Approximate values from a learned model for known or invented materials:

Calculations on La2Ir5P2 in No. 123 with ML-r²SCAN yield a daylight transmission at 10 nm thickness of 20.6 %.

With ML-r²SCAN, we obtain for Ba2Cu3AlSi4 in No. 115 a daylight transmission at 10 nm thickness of 30.6 %.

Calculations on PdCu5Sn2 in No. 71 with ML-r²SCAN yield a daylight transmission at 10 nm thickness of 32.2 %.

With ML-r²SCAN, we obtain for Ag2Ge3Al3 in No. 12 a daylight transmission at 10 nm thickness of 17.2 %.

Calculations on Hf2ZrNiAs2V3 in No. 38 with ML-r²SCAN yield a daylight transmission at 10 nm thickness of 21.6 %.

Calculations on NbRhPdAu in No. 119 with ML-r²SCAN yield a daylight transmission at 10 nm thickness of 13.2 %.

Calculations on SmF in No. 129 with ML-r²SCAN+rVV10 yield a daylight transmission at 10 nm thickness of 44.3 %.

With ML-r²SCAN, we obtain for Pd6InGe in No. 123 a daylight transmission at 10 nm thickness of 14.8 %.

With ML-r²SCAN, we obtain for Ba2AgAl4Nb3 in No. 115 a daylight transmission at 10 nm thickness of 24.4 %.

Calculations on PtAs5 in No. 140 with ML-r²SCAN yield a daylight transmission at 10 nm thickness of 14.4 %.

With ML-r²SCAN, we obtain for Zr5Ag2Al in No. 140 a daylight transmission at 10 nm thickness of 29.2 %.

With ML-r²SCAN, we obtain for NiCuGe in No. 189 a daylight transmission at 10 nm thickness of 24.4 %.

With ML-r²SCAN+rVV10, we obtain for BaYPtSi in No. 160 a daylight transmission at 10 nm thickness of 44.3 %.

With ML-r²SCAN, we obtain for Mn3Ni4Ge4 in No. 71 a daylight transmission at 10 nm thickness of 25.8 %.

Calculations on La2Rh6P in No. 225 with ML-r²SCAN yield a daylight transmission at 10 nm thickness of 25.1 %.

Calculations on Mg4InGe in No. 26 with ML-r²SCAN yield a daylight transmission at 10 nm thickness of 11.1 %.

With ML-r²SCAN, we obtain for ScAl2GaBi in No. 10 a daylight transmission at 10 nm thickness of 14.1 %.

With ML-r²SCAN, we obtain for YbH2P2O7 in No. 15 a daylight transmission at 10 nm thickness of 94 %.

With ML-r²SCAN, we obtain for Hf9Sc4Ti3Cu2N16 in No. 139 a daylight transmission at 10 nm thickness of 55.7 %.

Calculations on Mo3Mn8Ir in No. 156 with ML-r²SCAN yield a daylight transmission at 10 nm thickness of 13.9 %.

With ML-r²SCAN, we obtain for Sc6In6N11 in No. 12 a daylight transmission at 10 nm thickness of 63.5 %.

With ML-r²SCAN, we obtain for La2Pt3Al6 in No. 107 a daylight transmission at 10 nm thickness of 33.2 %.

With ML-r²SCAN+rVV10, we obtain for Tl2CuBiSe5 in No. 82 a daylight transmission at 10 nm thickness of 40.9 %.

With ML-r²SCAN, we obtain for Ta3InSn2W9 in No. 8 a daylight transmission at 10 nm thickness of 17.9 %.